Estimates for ideal, clean interfaces

{"formula": "fcc Au(100)/cubic ErSb(100) stack", "xc": "surrogate r²SCAN+rVV10", "work of separation [J/m²]": 1.8}
{"formula": "Fm-3m Pt(111) on P63/mmc Ho(10-11)", "xc": "surrogate r²SCAN+rVV10", "work of separation [J/m²]": 5}